Estimates, from a fitted model

For each compound: ML-estimated average atomic volume [Å³]; ML-estimated tensile modulus [GPa]
Na$_2$WMoI$_2$O$_{12}$ is 14.3 54
Eu$_2$Ti$_2$S$_2$O$_5$ is 14.5 160
SrGaBO$_3$Cl$_2$ is 16.9 61
EuVSe$_3$ is 23 63
RbTiMn$_6$V$_3$S$_{18}$ is 21 50
VH5Se2BrO7 is 12.1 40
AsH4C4O6F is 10.9 21
Cs$_3$YbRu$_2$Br$_{12}$ is 34 15
orthorhombic Al$_2$Cu$_9$C$_4$Br$_8$ [No. 63] is 21 32
SrCoSi is 22 69
CsBi$_2$AuO$_5$ is 18.7 57
Nd4P3 is 25 100
NaH$_{0.65}$F$_{0.35}$ is 13.6 50
CeBe$_2$H$_7$ is 8.6 90
SrPtAl$_3$ is 20 110
Li$_8$SbGe$_2$ is 16.6 65